Machine-learning estimates, not calculations

Q: What does ML-predicted r2SCAN+rVV10 give for Ni(111) on SiO2(001) (α-cristobalite structure) (remark: this method failed a lab check: a work of adhesion's change between two substrates)?
A: The work of interfacial separation per unit area is 1.9 J/m^2.